Estimated by a model fitted to DFT

With estimated r2SCAN+rVV10, we obtain for hexagonal NiAs(101̄0) grown on rhombohedral Ni₃Se₂(011̄2) an ideal work of separation (W_sep) of 1.08 J m⁻².
Calculations on hexagonal Re(101̄1) grown on cubic MgS(100) with estimated r2SCAN+rVV10 (remark: this method failed a lab check: work of separation) yield an ideal work of separation (W_sep) of 1.44 J m⁻².